# Predictions of a model fitted to DFT for known or invented materials

Q: What does ML-r²SCAN+rVV10 with HSE06 band edges give for a P6<sub>3</sub>/mmc BN(0001)/P2<sub>1</sub>2<sub>1</sub>2<sub>1</sub> BaGeO<sub>3</sub>(001) heterostructure?
A: The hole barrier from BN into BaGeO<sub>3</sub> is 0.90 eV.

Q: What does ML-r²SCAN+rVV10 with HSE06 band edges give for I4/mmm TiAl<sub>3</sub>(112) on R-3c GaF<sub>3</sub>(01-12) (remark: this method failed a lab check)?
A: The Schottky barrier height for electrons is 1.29 eV.

Task: estimate the ML-r²SCAN+rVV10 result for C<sub>14</sub>H<sub>14</sub>F<sub>2</sub>N<sub>2</sub>OZn (#2).
Answer: effective mass of electrons 7.2 m_e

Task: estimate the ML model of a learned potential result for glassy 67.4SiO<sub>2</sub>-12.4Ta<sub>2</sub>O<sub>5</sub>-20.2MgO (mol%).
Answer: density (d) 3.58 g/cc

Q: What does ML-r²SCAN+rVV10 give for NaAgSnTe<sub>2</sub> (#129)?
A: The E<sub>f</sub> is -0.46 eV atom⁻¹.

Task: estimate the ML-r²SCAN+rVV10 result for a neutral V<sub>Cu</sub> center in Cu<sub>2</sub>HgSbTeSe<sub>3</sub> (#8) (copper-rich environment).
Answer: defect formation enthalpy ΔH<sub>f</sub> 0.35 eV

Task: estimate the ML-r²SCAN result for Zn<sub>2</sub>Co<sub>3</sub>PdAu<sub>10</sub> (#187).
Answer: G-modulus 31.1 GPa

Q: What does ML-r²SCAN give for hydrogen in copper at 750 K?
A: The grain-boundary segregation free energy ΔG<sub>seg</sub> is -0.20 eV.

Q: What does ML-r²SCAN+rVV10 with HSE06 band edges give for monolayer PdS<sub>2</sub> in contact with WSi<sub>2</sub>(110) (remark: this method failed a lab check)?
A: The Schottky barrier height for electrons is 0.72 eV.

Task: estimate the ML-r²SCAN result for CaHf(BO<sub>3</sub>)<sub>2</sub> (#148).
Answer: hole effective mass m<sub>h</sub>* 2.37 m_e

Q: What does ML-r²SCAN give for Ca3Hf2Ag6GeTe8S4 (P-1)?
A: The static dielectric constant ε<sub>0</sub> is 19.9.

Task: estimate the ML-r²SCAN result for the (100) surface of MnPdSb (F-43m).
Answer: surface energy σ 1.13 J m-2

Q: What does ML-HSE give for Ag<sub>3</sub>PaF<sub>8</sub> (#221)?
A: The estimated energy gap is 3.91 eV.

Task: estimate the ML-r²SCAN+rVV10 result for amorphous Si76Al24 oxynitride with 15% N (remark: a learned potential made the glass).
Answer: mass per unit volume 2.51 g/cc

Q: What does ML-r²SCAN with hybrid band edges give for the a-Zr<sub>0.8</sub>Lu<sub>0.2</sub>O<sub>1.9</sub>/4H-SiC heterojunction (remark: a learned potential made the glass; this method failed a lab check)?
A: The conduction band offset (Zr<sub>0.8</sub>Lu<sub>0.2</sub>O<sub>1.9</sub> minus 4H-SiC) is 0.33 eV.

Task: estimate the ML-r²SCAN+rVV10 with HSE06 band edges result for monolayer MoS<sub>2</sub> in contact with TaC(100) (remark: this method failed a lab check).
Answer: Schottky barrier height for electrons 0.20 eV

Q: What does ML-r²SCAN give for Ni<sub>2</sub>VSn (#139)?
A: The E<sub>f</sub> is -0.16 eV atom⁻¹.

Task: estimate the ML-r²SCAN+rVV10 with HSE06 band edges result for a P3<sub>1</sub>21 Te(10-10)/P-4m2 InGaP<sub>2</sub>(100) [zincblende (110)] heterostructure, coincidence cell 3.
Answer: hole barrier from Te into InGaP<sub>2</sub> 0.62 eV

Task: estimate the ML model of a learned potential result for glassy Si<sub>18</sub>As<sub>15</sub>Te<sub>67</sub>.
Answer: density (d) 4.83 g/cc

Q: What does ML-r²SCAN give for Cs<sub>2</sub>KCu<sub>3</sub>F<sub>9</sub> (#58)?
A: The effective mass of electrons is 6.0 m_e.

Q: What does ML-r²SCAN+rVV10 give for a neutral V<sub>Ge</sub> center in Li<sub>2</sub>GeS<sub>3</sub> (#9) (germanium-rich environment)?
A: The defect formation enthalpy ΔH<sub>f</sub> is 2.85 eV.

Q: What does ML-r²SCAN+rVV10 with HSE06 band edges give for P42/nmc HfO2(101) on Fm-3m Be2C(111)?
A: The hole barrier from HfO<sub>2</sub> into Be<sub>2</sub>C is -4.32 eV.

Q: What does ML-r²SCAN+rVV10 with HSE06 band edges give for Al<sub>3</sub>Sc(111)/ZrO<sub>2</sub>(210) (polar orthorhombic hafnia type)?
A: The Schottky barrier height for electrons is 1.42 eV.

Q: What does ML-r²SCAN give for AsRhSn (#216)?
A: The E<sub>f</sub> is -0.31 eV atom⁻¹.